Approximate values: calculated results with some random noise added.

Note that the approximate r2SCAN+rVV10 unrelaxed work of separation for the Ga(010)/1L-WSe2 junction is about 0.06 J/m².
Checked the approximate r2SCAN+rVV10 unrelaxed work of separation for monolayer MoTe2 on MoSi2(110) and got 1.16 J/m².
Applied to HfO2 with an AgW metal gate (remark: a learned potential made the glass), approximate r²SCAN gives the unrelaxed work of separation as 1.0 J/m².
Result for Al2O3 with a Ni3Mn metal gate (remark: a learned potential made the glass), approximate r²SCAN level, unrelaxed work of separation: about 1.49 J/m².
We consider ZrO2 with a largely disordered Cd metal gate, with 4.5 interfacial O atoms per nm² (remark: a learned potential made the glass), for which the approximate r²SCAN unrelaxed work of separation is about 2.32 J/m².
